the ML InSe/Cu (100) interface was studied in ML-r2SCAN+rVV10 with HSE06 band edges (remark: this method failed a lab check), where its electron barrier equals 0.23 eV.